Approximate values from a learned model (not first-principles results).

crystal, functional, remark, static dielectric constant
GeTeSe glass (atomic ratio Ge:Te:Se = 18:47:35), ML-r²SCAN, a learned potential made the glass, 17.1
"Ta–Pb–Al–O glass (24.5 at.% Ta, 4 at.% Pb, 2.5 at.% Al and 69 at.% O)", ML-r²SCAN, a learned potential made the glass, 18.0
"Sn–Ti–O–N glass (21.6 at.% Sn, 14.4 at.% Ti, 48 at.% O and 16 at.% N)", ML-r²SCAN, a learned potential made the glass, 24.6
GeSiSe glass (atomic ratio Ge:Si:Se = 5:19:76), ML-r²SCAN, a learned potential made the glass, 6.44
"Ti–B–Ta–O glass (19.1 at.% Ti, 12.2 at.% B, 3.5 at.% Ta and 65.2 at.% O)", ML-r²SCAN, a learned potential made the glass, 16.4
amorphous Si72Ga23Al5 oxide, ML-r²SCAN, a learned potential made the glass, 4.92
GeAsSe glass (atomic ratio Ge:As:Se = 25:19:56), ML-r²SCAN, a learned potential made the glass, 10.5
"Al–Zr–O glass (35.8 at.% Al, 3.5 at.% Zr and 60.7 at.% O)", ML-r²SCAN, a learned potential made the glass, 9.8
"Y–Si–Ti–Zn–O glass (11.3 at.% Y, 10.2 at.% Si, 9 at.% Ti, 7.1 at.% Zn and 62.4 at.% O)", ML-r²SCAN, a learned potential made the glass, 14.6
"Si–La–Hf–O glass (17.5 at.% Si, 10.2 at.% La, 7.4 at.% Hf and 65 at.% O)", ML-r²SCAN, a learned potential made the glass, 12.0
amorphous Si66Ti21Zr13 oxide, ML-r²SCAN, a learned potential made the glass, 6.82
"Sn–Hf–W–O glass (21.2 at.% Sn, 9.5 at.% Hf, 2 at.% W and 67.3 at.% O)", ML-r²SCAN, a learned potential made the glass, 15.6
"Sn–Ga–Te–O glass (18.3 at.% Sn, 11.6 at.% Ga, 5.3 at.% Te and 64.7 at.% O)", ML-r²SCAN, a learned potential made the glass, 14.0
amorphous Ta41Zn33Ga26 oxide, ML-r²SCAN, a learned potential made the glass, 14.9
"Al–Zr–Hf–O glass (30.8 at.% Al, 5 at.% Zr, 2.7 at.% Hf and 61.5 at.% O)", ML-r²SCAN, a learned potential made the glass, 11.2
amorphous Ca77Bi12Lu11 oxide, ML-r²SCAN, a learned potential made the glass, 15.4
amorphous Ta69Ti27Cu4 oxide, ML-r²SCAN, a learned potential made the glass, 21.5
"Al–La–O–N glass (32.6 at.% Al, 12.1 at.% La, 32.1 at.% O and 23.2 at.% N)", ML-r²SCAN, a learned potential made the glass, 14.9
amorphous In21As36S43, ML-r²SCAN, a learned potential made the glass, 15.7
"Ga–Ge–O–N glass (33.8 at.% Ga, 10.1 at.% Ge, 26.4 at.% O and 29.7 at.% N)", ML-r²SCAN, a learned potential made the glass, 12.0
"Hf–Si–O–N glass (18.9 at.% Hf, 17.5 at.% Si, 45.2 at.% O and 18.4 at.% N)", ML-r²SCAN, a learned potential made the glass, 12.8
"Si–La–W–O glass (14.2 at.% Si, 13.8 at.% La, 5.7 at.% W and 66.3 at.% O)", ML-r²SCAN, a learned potential made the glass, 12.6
amorphous Si16In14Sr70, ML-r²SCAN, a learned potential made the glass, 15.5
"Zr–B–O–N glass (36.2 at.% Zr, 3.6 at.% B, 25.3 at.% O and 34.9 at.% N)", ML-r²SCAN, a learned potential made the glass, 28.8